Q: What does ML-DFT-r2SCAN give for MoPd5Pt2 (I4/mmm, tetragonal)?
A: The stiffness matrix element C66 is 103.7 GPa.

Q: What does ML-DFT-r2SCAN give for ZnInSbS (R3m, rhombohedral)?
A: The ρ_calc is 5.15 g cm⁻³.